## glassy LuC (atomic ratio Lu:C = 68:32, ρ = 2.380 g/cm³)
ML-r2SCAN+rVV10 results
remark: a learned potential made the glass
Young's modulus (Y): 88 GPa

## GeTeSe glass (atomic ratio Ge:Te:Se = 32:61:7)
ML-r2SCAN+rVV10 results
remark: a learned potential made the glass
Young's modulus (Y): 21 GPa

## amorphous In55Ag5Se40
ML-r2SCAN+rVV10 results
remark: a learned potential made the glass
Young's modulus (Y): 38 GPa

## SiCN:H glass (18 at.% Si, 55 at.% C, 20 at.% N and 7 at.% H, ρ = 2.509 g/cm³)
ML-r2SCAN+rVV10 results
remark: a learned potential made the glass
Young's modulus (Y): 224 GPa

## Si–Sn–B–O–N glass (30 at.% Si, 7.9 at.% Sn, 1.6 at.% B, 25.4 at.% O and 35.1 at.% N)
ML-r2SCAN+rVV10 results
remark: a learned potential made the glass
Young's modulus (Y): 146 GPa

## Nb22.7Hf6.8O70.5 glass
ML-r2SCAN+rVV10 results
remark: a learned potential made the glass
Young's modulus (Y): 78 GPa

## Ta15.5Hf10.5B5.7O68.3 glass
ML-r2SCAN+rVV10 results
remark: a learned potential made the glass
Young's modulus (Y): 97 GPa

## amorphous P70B20Cu10
ML-r²SCAN results
remark: a learned potential made the glass; the modulus is about 15% above a fully relaxed glass's
Young's modulus (Y): 74 GPa

## amorphous Si54Al30La12Ti4 oxide
ML-r2SCAN+rVV10 results
remark: a learned potential made the glass
Young's modulus (Y): 79 GPa

## amorphous Y45Hf28Zr27 oxide
ML-r2SCAN+rVV10 results
remark: a learned potential made the glass
Young's modulus (Y): 130 GPa

## glassy FeNbCoP (atomic ratio Fe:Nb:Co:P = 55:25:5:15)
ML-r²SCAN results
remark: a learned potential made the glass; the modulus is about 15% above a fully relaxed glass's
Young's modulus (Y): 151 GPa

## amorphous Fe33Co50B17
ML-r²SCAN results
remark: a learned potential made the glass; the modulus is about 15% above a fully relaxed glass's
Young's modulus (Y): 172 GPa

## amorphous Ni oxynitride with 20% N
ML-r2SCAN+rVV10 results
remark: a learned potential made the glass
Young's modulus (Y): 104 GPa

## amorphous Ti64Te36 oxide
ML-r2SCAN+rVV10 results
remark: a learned potential made the glass
Young's modulus (Y): 77 GPa

## AsPTe glass (atomic ratio As:P:Te = 49:21:30)
ML-r2SCAN+rVV10 results
remark: a learned potential made the glass
Young's modulus (Y): 25 GPa

## Ge24.4Zn8.9In3.7O63.1 glass
ML-r2SCAN+rVV10 results
remark: a learned potential made the glass
Young's modulus (Y): 70 GPa

## Si–Ca–B–O–N glass (30.4 at.% Si, 7.8 at.% Ca, 2.9 at.% B, 30.6 at.% O and 28.3 at.% N)
ML-r2SCAN+rVV10 results
remark: a learned potential made the glass
Young's modulus (Y): 121 GPa

## Si22.9K14Na3.4Al2.1O57.6 glass
ML-r2SCAN+rVV10 results
remark: a learned potential made the glass
Young's modulus (Y): 40 GPa

## GeC glass (atomic ratio Ge:C = 55:45, ρ = 2.501 g/cm³)
ML-r2SCAN+rVV10 results
remark: a learned potential made the glass
Young's modulus (Y): 172 GPa

## Al32.6Ta5.3O62.1 glass
ML-r2SCAN+rVV10 results
remark: a learned potential made the glass
Young's modulus (Y): 153 GPa

## GeBN:H glass (10 at.% Ge, 20 at.% B, 28 at.% N and 42 at.% H, ρ = 2.230 g/cm³)
ML-r2SCAN+rVV10 results
remark: a learned potential made the glass
Young's modulus (Y): 146 GPa

## NbAsTeS glass (atomic ratio Nb:As:Te:S = 24:8:60:8)
ML-r2SCAN+rVV10 results
remark: a learned potential made the glass
Young's modulus (Y): 27 GPa

## GeSiP glass (atomic ratio Ge:Si:P = 36:30:34)
ML-r2SCAN+rVV10 results
remark: a learned potential made the glass
Young's modulus (Y): 81 GPa

## Hf15Nb11.9Ti4.4O68.7 glass
ML-r2SCAN+rVV10 results
remark: a learned potential made the glass
Young's modulus (Y): 112 GPa